Estimated by a model fitted to DFT

Compound; Functional; Remark; Work of separation [J/m²]
Pm-3m MgAg(100) on P63/mmc RhTe(10-10); ML-estimated r2SCAN+rVV10; -; 1.5
hexagonal Cd(0001)/hexagonal NiSb(10-10) interface; ML-estimated r2SCAN+rVV10; -; 1.11
Im-3m Mo(100) on I-42d AgGaS2(110); ML-estimated r2SCAN+rVV10; this method failed a lab check: work of separation; 2.89
cubic Rh(110)/cubic ThP(100) interface; ML-estimated r2SCAN+rVV10; -; 3.62
hexagonal Os(0001)/rhombohedral KYS2(10-14) interface; ML-estimated r2SCAN+rVV10; this method failed a lab check: work of separation; 1.3
orthorhombic HfGe2(010)/cubic ScAl3(100) interface; ML-estimated r2SCAN+rVV10; -; 2.48
cubic YbIn(110)/cubic TaN(100) interface; ML-estimated r2SCAN+rVV10; -; 1.9
hexagonal Hf(0001)/orthorhombic TaB(001) interface; ML-estimated r2SCAN+rVV10; -; 4.88
P63/mmc RhTe(10-11) on P-3m1 Ta2C(01-11); ML-estimated r2SCAN+rVV10; -; 2.59
I4/mcm Co2B(211) on P63/mmc GaS(0001); ML-estimated r2SCAN+rVV10; this method failed a lab check: work of separation; 0.49
hexagonal NbB2(0001)/hexagonal GaN(0001)A interface; ML-estimated r2SCAN+rVV10; this method failed a lab check: work of separation; 4.34
film of Al(001) on C-terminated W2C(110); ML-estimated r2SCAN+rVV10; this method has passed no lab check, and failed one on pairs that react; 2.68
orthorhombic YSi(010)/monoclinic ZrS3(001) interface; ML-estimated r2SCAN+rVV10; this method failed a lab check: work of separation; 1.78
hexagonal Ti3SiC2(0001)/orthorhombic Nb2B3(010) interface; ML-estimated r2SCAN+rVV10; -; 4.24
Fm-3m ZrB12(100) on P63/mmc Ru(0001); ML-estimated r2SCAN+rVV10; -; 4.71
tetragonal Cu2CdGeSe4(001)/tetragonal Si3Ge(110) [diamond structure (100)] interface; ML-estimated r2SCAN+rVV10; -; 1.62
P-3m1 Ta2C(10-10) on Cmcm CaPtO3(001); ML-estimated r2SCAN+rVV10; this method failed a lab check: work of separation; 4.4
Pm-3m HfRu(100) on Fd-3m ScNi2(111); ML-estimated r2SCAN+rVV10; -; 4.56
F-43m TmNiSb(110) on Cmcm La3TaO7(001); ML-estimated r2SCAN+rVV10; -; 1.49
Pnma Pt3Ge2(100) on P21/c LaVO4(001); ML-estimated r2SCAN+rVV10; this method failed a lab check: work of separation; 0.93
cubic Co(100)/hexagonal MgB2(10-10) interface; ML-estimated r2SCAN+rVV10; -; 5.4
tetragonal ZnIn2Se4(100)/cubic Cu3VSe4(100) interface; ML-estimated r2SCAN+rVV10; -; 0.52
cubic LaSe(100)/cubic YPd3(100) interface; ML-estimated r2SCAN+rVV10; -; 2.49
Pmmn TaNi3(100) on Pnma Li3PO4(100); ML-estimated r2SCAN+rVV10; this method failed a lab check: work of separation; 1.05
hexagonal TaSi2(0001)/hexagonal HfB2(0001) interface; ML-estimated r2SCAN+rVV10; -; 5.23
C2/m Hf2Te(001) on Pm-3m PdCu3(100); ML-estimated r2SCAN+rVV10; -; 2.19
Fm-3m PtSn2(111) on I4/mcm Ta2Si(112); ML-estimated r2SCAN+rVV10; -; 2.67
orthorhombic Pd3B(001)/tetragonal TaRu(101) interface; ML-estimated r2SCAN+rVV10; -; 4.29
tetragonal BaSe3(101)/rhombohedral InSe(0001) interface; ML-estimated r2SCAN+rVV10; -; 0.29
Cmcm TiSi2(021) on Pm-3m PrCd(110); ML-estimated r2SCAN+rVV10; -; 2.32
hexagonal Zr5Al3C(10-10)/rhombohedral NaTmS2(10-14) interface; ML-estimated r2SCAN+rVV10; this method failed a lab check: work of separation; 1.34
orthorhombic TiGe2(111)/tetragonal TeO2(100) interface; ML-estimated r2SCAN+rVV10; this method failed a lab check: work of separation; 0.46